Machine-learning estimates, not calculations

tetragonal Sn(100) on rock-salt NdS(100) was studied in surrogate r2SCAN+rVV10, where its work of separation equals 1.2 J/m2.
Within surrogate r2SCAN+rVV10, rhombohedral B$_6$As(10$\bar{1}$1) on cubic Rb$_2$S(110) is found to have a work of separation of 0.9 J/m2.
Within surrogate r2SCAN+rVV10, cubic HfRu(110) on orthorhombic Rb$_2$P$_3$(001) (remark: this method failed a lab check: work of separation) is found to have a work of separation of 0.5 J/m2.
Within surrogate r2SCAN+rVV10, the Ir(111)–Sr-terminated SrHfO$_3$(101) (orthorhombic perovskite type) interface (remark: this method failed a lab check: a work of adhesion's change between two substrates) is found to have a work of separation of 1.1 J/m2.